Estimates, from a fitted model

Each compound, then its ML-estimated Young modulus [GPa]
Dy2S5O13 | 40
Sm2Ti2S7 | 100
Ti0.71Nb0.29C | 490
Os0.8Fe0.2 | 562
Al7Ta6 | 240
Co0.5Ni5Os0.5 | 240
Sc3InO | 170
PO | 27
CsK6MnN2 | 13
Nd2CdSi2 | 130
BaPb0.8Ge1.2 | 52
Rb3Cr2As3H2O13 | 69